1. P4/nmm SrHCl(001)/P2/c YTaO4(001) junction: ML-r²SCAN+rVV10 with HSE06 band edges valence offset (film less substrate) 1.6 eV
2. Sr3Ge2S7 [Pbam]: ML-DFT-r2SCAN bulk modulus 38 GPa
3. monoclinic Ge2TeS6 [Cc]: ML-r²SCAN+rVV10 mean electron mass 1.3 electron masses
4. crystalline Zr3TiN4 deposited on ZrO2, with 2 O/nm² at the interface: ML-DFT-r2SCAN (remark: a learned potential made the glass; this method failed a lab check) effective work function 3.7 eV
5. single-layer Bi2Te3 contacted by Cr(100): ML-r²SCAN+rVV10 unrelaxed work of separation 4.3 J/m²
6. IrGa on CdZnTe2(110): ML-DFT-r2SCAN interface energy 0.8 J/m²
7. AlN(0001)/ScGa interface: ML-r²SCAN with HSE06 band edges (remark: this method failed a lab check) electron barrier 2.5 eV
8. tetragonal Zn8Pd4Y [I4/mmm]: ML-DFT-r2SCAN plasma frequency 5.3 eV
9. (010) monoclinic AlZnAgTe3 surface [Cm]: ML-r²SCAN+rVV10 ionization potential 5.4 eV
10. triclinic Zr3MgN2O4 [P1]: ML-r²SCAN+U predicted band gap 3.1 eV
11. (10-10) hexagonal Ni3SbP2 surface [P6_3/mmc]: ML-DFT-r2SCAN work function 4.8 eV
12. monolayer SnS on Cu(100): ML-r²SCAN+rVV10 with HSE06 band edges (remark: this method failed a lab check) electron barrier 0.8 eV
13. monoclinic Cd2Zn3RbCsAs8 [P2_1/m], calculated at 300 K: ML-DFT-r2SCAN isotopically pure lattice thermal conductivity 1.2 W/(m K)
14. monoclinic Rh2Pd2ZrCa [P2]: ML-DFT-r2SCAN mean linear thermal expansion at 300 K 11 ppm/K
15. amorphous Ge–Sb–Se (27 at.% Ge, 20 at.% Sb and 53 at.% Se): ML-r²SCAN+D3 (remark: a learned potential made the glass) predicted gap without tail states 1.4 eV
16. I4/mmm Li2CN2(100) covered by Ia-3 Lu2O3(110): ML-r²SCAN+rVV10 (remark: this method failed a lab check) work of separation 1.1 J/m²
17. InxGa1−xP (x = 0.9375)/Si1−xGex (x = 0.59375) heterojunction, strained to GaAs (001): ML-HSE06 + spin-orbit coupling (remark: this method failed a lab check) hole barrier from the first layer into the second -0.5 eV
18. Sc2O3 [Pnma], (001) surface: ML-DFT-r2SCAN ionization potential 6.8 eV
19. Pm-3n Nb3Te(111) covered by Fm-3m NaCl(100): ML-r²SCAN+rVV10 (remark: this method failed a lab check) work of separation 0.7 J/m²
20. tetragonal Sn2ZrBaC2N2 [I-42d]: ML-DFT-r2SCAN energy of formation -0.4 eV per atom
21. single-layer BiOI contacted by AuAl2(111): ML-r²SCAN+rVV10 unrelaxed work of separation 0.3 J/m²
22. tetragonal BiPbRbO3 [I4_1/amd]: ML-DFT-r2SCAN static permittivity 12
23. Zr(0001)/Y2SiO5(−111): ML-r²SCAN+rVV10 with HSE06 band edges electron barrier 2.0 eV
24. Sr3SnSe4 [Pm-3m], (210) surface: ML-DFT-r2SCAN surface energy 0.5 J/m²
25. cubic RhLiRb2F6 [Fm-3m]: ML-DFT-r2SCAN mean electron mass 2.7 electron masses
26. (01-12) rhombohedral Al2Mg6Ba surface [R-3m]: ML-r²SCAN+rVV10 work function 3.3 eV
27. (110) tetragonal ZnHgMg2S4 surface [I-4]: ML-DFT-r2SCAN ionization potential 6.5 eV
28. P63mc CdBr2(0001) [4H polytype] on Pm-3m KZnF3(100): ML-r²SCAN+rVV10 with HSE06 band edges valence offset (film less substrate) -0.2 eV
29. rhombohedral FeCsPo2 [R-3m]: ML-DFT-r2SCAN mean lattice thermal conductivity with one isotope of each element at 300 K by the Boltzmann equation in r2SCAN 0.9 W/(m K)
30. monoclinic CoC4O4·6H2O [P2_1/c]: ML-r²SCAN+U bulk modulus 30 GPa
31. triclinic C16H18N4O2 [P-1]: ML-r²SCAN+rVV10 hole mass 7 m_e
32. cubic Pb2ScTaO6 (lead scandium tantalate) [Fm-3m]: ML-DFT-r2SCAN electronic permittivity 6.1